Surrogate-model predictions

4H-SiC, fluorine–indium defect pair (F_{C}–In_{Si})
functional: surrogate HSE06
remark: shallow levels aren't counted
E(+2/0) - E_VBM: 1.54 eV

cubic Cu2O (space group Pn-3m), carbon–potassium defect pair (C_{Cu}–K_{Cu})
functional: estimated HSE06
complex binding energy for (C_{Cu}-K_{Cu})^{-1} from C_{Cu}^{-1} + K_{Cu}^{0} (> 0 is attractive): 0.8 eV

ferroelectric orthorhombic HfO2, selenium–tungsten defect pair (Se_{O}–W_{Hf})
functional: surrogate HSE06
remark: shallow levels aren't counted
E(−4/−6) - E_VBM: 5.88 eV

hexagonal GeO2, silver–titanium defect pair (Ag_{Ge}–Ti_{Ge})
functional: estimated HSE06
remark: shallow levels aren't counted
E(−1/−2) - E_VBM: 3.13 eV

low quartz (SiO2), calcium–fluorine defect pair (Ca_{Si}–F_{O})
functional: ML-estimated HSE06
complex binding energy for (Ca_{Si}-F_{O})^{-3} from Ca_{Si}^{-2} + F_{O}^{-1} (> 0 is attractive): -0.41 eV

bixbyite In2O3, lithium–vacancy defect pair (Li_{In}–V_{O})
functional: ML-predicted HSE06
complex binding energy for (Li_{In}-V_{O})^{+2} from Li_{In}^{0} + V_{O}^{+2} (> 0 is attractive): 1.07 eV

alpha-Al2O3 (space group R-3c), bromine–germanium defect pair (Br_{O}–Ge_{Al})
functional: ML-HSE06
complex binding energy for (Br_{O}-Ge_{Al})^{0} from Br_{O}^{+1} + Ge_{Al}^{-1} (> 0 is attractive): 1.09 eV

BN (space group F-43m), interstitial H next to interstitial Ni
functional: ML-predicted HSE06
complex binding energy for (H_{i}-Ni_{i})^{-1} from H_{i}^{-1} + Ni_{i}^{0} (> 0 is attractive): 1.2 eV